ML estimates (not calculations).

We ran ML-r2SCAN+rVV10 on MnP4Se4Cl [No. 6] and found that its cohesive energy with spin-orbit coupling is 3.25 eV/atom.

When Ba2Ge3RuO10 [No. 4] is calculated with ML-DD-r2SCANH with spin-orbit coupling, the excess of the least direct gap over the band gap by DD-r2SCANH is 0.018 eV.

We ran ML-r2SCAN on Mg14IrPd2Pt5 [No. 21] and found that its interband ε2 (0.75 eV) is 62.

When LaCoMgAl5 [No. 44] is calculated with ML-r2SCAN, the mean interband ε2 from 800 to 2500 nm is 36.4.

When Tl2PbIn2S5 [No. 4] is calculated with ML-r2SCAN, the transverse sound speed is 1.56 km/s.

We ran ML-r2SCAN on MgCd3Cu2BiPd5 [No. 139] and found that its resistivity times mean free path is 14.7 ×10⁻¹⁶ Ω m².

We ran ML-r2SCAN+rVV10 on fluorite-type NiSi2 (111)/cubic TiNiSn (110) and found that its shortest distance across is 2.26 Å.

We ran ML-r2SCAN on Mg3Ti3B2N8 [Pc] and found that its Debye temperature of the mean phonon frequency is 957 K.

We ran ML-r2SCAN on MgTiN2 [No. 166] (T = 300 K) and found that its lattice thermal conductivity in 100 nm grains is 10.1 W/(m K).

We ran ML-r2SCAN on Ag2SrGeO4 [No. 82] and found that its electron mass (in the ab plane) is 0.34 m_e.

When Sc3RuGa3Sb2 [No. 189] is calculated with ML-r2SCAN, the predicted band gap with spin-orbit coupling is 0.00 eV.

When ordered Ti0.5Zr0.5 [No. 59] is calculated with ML-r2SCAN, the volume is 20.3 Å³ per atom.

When O10H8Cl2HgN2S2 [No. 160] is calculated with ML-r2SCAN+rVV10 shifted to the HSE06 gap, the onset of direct absorption at 1 per μm is 5.03 eV.

When BaCa2ZnO4 [No. 63] is calculated with ML-r2SCAN, the Debye temperature is 465 K.

We ran ML-r2SCAN+rVV10 with HSE06 band edges on the monoclinic TiS3 (001)/cubic BaSnO3 (100) heterojunction and found that its conduction offset (film less substrate) is -0.99 eV.

We ran ML-r2SCAN on Nb2WFe3 [No. 194] and found that its sunlight absorbed by an opaque piece is 36.7 %.

When MnIn2V3(PO4)6 [P1] is calculated with ML-r2SCAN+U shifted to the HSE06 gap, the refractive index at long wavelengths is 1.93.

When Cs3ZrF6 [No. 14] is calculated with ML-r2SCAN shifted to the HSE06 gap, the Abbe number is 38.8.

We ran ML-r2SCAN on ScHfIn2 [P4/mmm] and found that its highest plasma frequency is 4.78 eV.

We ran ML-r2SCAN on Li6Sc18VFe7 [No. 65] and found that its cohesive energy is 3.68 eV/atom.

When Mg2ZnCrN4 [I-42m] (at 300 K) is calculated with ML-r2SCAN, the frequency below which heat is carried (50%) is 77.3 cm-1.

When SrTiY2N4 [R3m] is calculated with ML-r2SCAN, the longitudinal sound speed is 6.94 km/s.

When As3P7Ru4Rh [No. 2] is calculated with ML-r2SCAN, the r2SCAN gap without the coupling is 0.29 eV.

When Sr8Pt2Au [C2/m] is calculated with ML-r2SCAN, the states at Fermi level is 0.66 per eV per atom.